Rough figures, taken from calculations and perturbed at random

The -2 state of C on interstitial sites in HfO2 (monoclinic) was studied in approximate r2SCAN, where its migration enthalpy (within the (1 0 0) plane) equals 2.16 eV.
Al on Si's site next to Be on Si's site in 4H-SiC was studied in approximate HSE06 (remark: Al_Si–Be_Si(+1) may not be converged; at or just beyond a band edge in HSE06), where its position of the +1/0 level above the VBM equals -0.38 eV.
A Ca_Al substitution next to a vacancy on the nitrogen site in wurtzite AlN was studied in approximate HSE06, where its (+2/+1) level measured from the valence band maximum equals 2.06 eV.